Surrogate-model predictions for known or invented materials.

At the ML-r2SCAN level, tetragonal Zn2PtPdLa (P4/nmm, tetragonal) shows an elastic stiffness constant C12 of 83 GPa.